{"formula": "Hf8Cu5Pb2", "sg": "P42/mnm", "xc": "ML-r2SCAN", "plasma energy ħω_p [eV]": 1.97}
{"formula": "C3H6BiN9O", "sg": "P21/c", "xc": "ML-r2SCAN+rVV10", "CBM effective mass [m_e]": 2.72}
{"formula": "Au(001) in contact with TiO2-terminated BaTiO₃(001) (cubic perovskite structure)", "xc": "ML-r2SCAN+rVV10 with HSE06 band edges", "barrier height ΦBn [eV]": 0.38}
{"formula": "LaIr₅/6H-SiC(0001) Schottky junction", "xc": "ML-r2SCAN", "interface energy [J/m^2]": 0.10}
{"formula": "amorphous Sb21Ga7Te52Se20", "xc": "ML-r2SCAN+D3", "remark": "a learned potential made the glass", "energy of formation (E_form) [eV atom⁻¹]": -0.09}
{"formula": "β-Al₁.₅In₀.₅O₃/β-Al₁.₂₅In₀.₂₅Ga₀.₅O₃ interface on β-Ga₂O₃(001)", "xc": "an ML model of a dielectric-dependent hybrid with spin–orbit coupling", "remark": "this method failed a lab check", "valence band discontinuity ΔEv (positive if higher in β-Al₁.₅In₀.₅O₃) [eV]": -0.05}
{"formula": "Al0.0625Ga0.9375As0.125Sb0.875/In0.125Al0.875As0.0625Sb0.9375 on InAs(001)", "xc": "ML-HSE06 with spin–orbit coupling", "remark": "this method failed a lab check", "conduction band discontinuity ΔEc (positive if higher in In₀.₁₂₅Al₀.₈₇₅As₀.₀₆₂₅Sb₀.₉₃₇₅) [eV]": 0.51}
{"formula": "SrIr₃In", "sg": "I4mm, #107", "xc": "ML-r2SCAN", "bulk modulus [GPa]": 141}